crystal  symmetry  case  functional  remark  ionization potential (IP) [eV]
AgNiNbO₄  P4₃22, no. 95  (110)-oriented surface  ML-DFT-r2SCAN  -  5.5
Mn2SiO4  I-42d  (103) surface  ML-DFT-r2SCAN  -  5.3
SnGe₂S₆  C2/c, no. 15  (111)-oriented surface  ML-r2SCAN+rVV10  -  6.2
Ag2SiTeSe2  Imm2  (010) surface  ML-r2SCAN+rVV10  -  5.2
CsY₂CuSe₄  Cmcm, no. 63  (130)-oriented surface  ML-DFT-r2SCAN  -  4.3
K₂TlGdI₆  P2₁/c, no. 14  (10-1)-oriented surface  ML-r2SCAN+D4  -  6.1
PtO(SO4)  P4/n  (001) surface  ML-r2SCAN+U+rVV10  -  8.1
La₂CBr₂  R-3m, no. 166  (11-23)-oriented surface  ML-r2SCAN+rVV10  -  4.5
Cs₃ScV₂O₈  P-3m1, no. 164  (0001)-oriented surface  ML-DFT-r2SCAN  -  5.5
BaSrMn2O6  P63/mmc  (10-10) surface  ML-r2SCAN+U  -  4.4
CrThSe₃  P-31m, no. 162  (0001)-oriented surface  ML-r2SCAN+rVV10  -  5.0
Dy₉H₁₁S₈  R-3m, no. 166  (01-15)-oriented surface  ML-r2SCAN+rVV10  4f levels left out  5.2
C₈H₁₆N₂O₈S₂  P-1, no. 2  (12-1)-oriented surface  ML-r2SCAN+rVV10  -  6.5
NaBaHgSb  P4/nmm, no. 129  (001)-oriented surface  ML-DFT-r2SCAN  -  3.2
Co₂SiO₄  Fd-3m, no. 227  (100)-oriented surface  ML-DFT-r2SCAN  -  5.7
AgAlGe₃O₈  R-3m, no. 166  (10-14)-oriented surface  ML-DFT-r2SCAN  -  6.3
cubic NiO  -  (100)-oriented surface  ML-DFT-r2SCAN  -  5.0
LaBi₃O₆  P6/m, no. 175  (20-21)-oriented surface  ML-r2SCAN+rVV10  -  5.0
Cs₂Rb₃Rh₅I₁₂Br₈  Pmm2, no. 25  (112)-oriented surface  ML-r2SCAN+rVV10  -  5.7
K₂Na₁₄P₈Au₇  P-1, no. 2  (010)-oriented surface  ML-DFT-r2SCAN  -  2.5
BFeO3  R-3  (0001) surface  ML-r2SCAN+D4  -  6.7
BaLa2Te4  Pnma  (100) surface  ML-r2SCAN+rVV10  -  4.7
Si₂S₃  Pnma, no. 62  (001)-oriented surface  ML-r2SCAN+rVV10  -  5.5
InGaS₃  C2/m, no. 12  (10-1)-oriented surface  ML-r2SCAN+rVV10  -  6.5